{"compound": "Re3Ir gate electrode on amorphous HfO2", "method": "ML-r²SCAN", "remark": "a learned potential made the glass", "rigid work of separation [J/m²]": 2.50}
{"compound": "PtY gate electrode on amorphous SiO2", "method": "ML-r²SCAN", "remark": "a learned potential made the glass", "rigid work of separation [J/m²]": 1.79}
{"compound": "crystalline HfTaTc2 gate electrode on amorphous ZrO2", "method": "ML-r²SCAN", "remark": "a learned potential made the glass", "rigid work of separation [J/m²]": 3.71}
{"compound": "Mg3Ba gate electrode on amorphous HfO2", "method": "ML-r²SCAN", "remark": "a learned potential made the glass", "rigid work of separation [J/m²]": 1.95}
{"compound": "largely disordered CaZr on amorphous Al2O3 with 7 O/nm² between them", "method": "ML-r²SCAN", "remark": "a learned potential made the glass", "rigid work of separation [J/m²]": 2.72}
{"compound": "crystalline Rh3Be gate electrode on amorphous SiO2", "method": "ML-r²SCAN", "remark": "a learned potential made the glass", "rigid work of separation [J/m²]": 0.91}
{"compound": "YZr gate electrode on amorphous HfO2", "method": "ML-r²SCAN", "remark": "a learned potential made the glass", "rigid work of separation [J/m²]": 3.63}
{"compound": "Sc3Mg gate electrode on amorphous Al2O3", "method": "ML-r²SCAN", "remark": "a learned potential made the glass", "rigid work of separation [J/m²]": 3.63}